ML-r2SCAN+rVV10 predicts that orthorhombic GeC in No. 62 has a mean linear CTE at 300 K of 3.9 ppm/K.

ML-r2SCAN meta-GGA gives tetragonal IrLa3NSe in No. 141 a mean linear CTE at 300 K of 10.1 ppm/K.

ML-r2SCAN, quasi-harmonic to first order predicts that Be2Zr3O8 in C2/m has an average linear CTE at 300 K (r2SCAN) of 6.0 ppm/K.

ML-r2SCAN, quasi-harmonic to first order gives orthorhombic Al2ZnO4 in No. 62 an average linear CTE at 300 K (r2SCAN) of 7.0 ppm/K.

ML-r2SCAN, quasi-harmonic to first order predicts that trigonal NiCoTi in No. 164 has an average linear CTE at 300 K (r2SCAN) of 10.5 ppm/K.

ML-r2SCAN meta-GGA gives cubic Pt6Y2B in No. 225 a mean linear CTE at 300 K of 11.0 ppm/K.

ML-r2SCAN, quasi-harmonic to first order gives Rb3Sr3Fe10Ge10 in Amm2 an average linear CTE at 300 K (r2SCAN) of 16.1 ppm/K.

ML-r2SCAN, quasi-harmonic to first order gives triclinic Cu6AlTi2BO14 in No. 1 an average linear CTE at 300 K (r2SCAN) of 6.3 ppm/K.

ML-r2SCAN, quasi-harmonic to first order predicts that Mo2Sb in I4/mcm has an average linear CTE at 300 K (r2SCAN) of 9.0 ppm/K.

ML-r2SCAN, quasi-harmonic to first order predicts that orthorhombic Ga4OF4 in No. 21 has an average linear CTE at 300 K (r2SCAN) of 20.1 ppm/K.

ML-r2SCAN+rVV10, quasi-harmonic to first order predicts that triclinic Be4MgCaP4 in No. 1 has an average linear CTE at 300 K (r2SCAN) of 11.0 ppm/K.

ML-r2SCAN, quasi-harmonic to first order gives monoclinic ordered Hf2.5Ti2.5ZnRu3N3 in No. 12 an average linear CTE at 300 K (r2SCAN) of 7.2 ppm/K.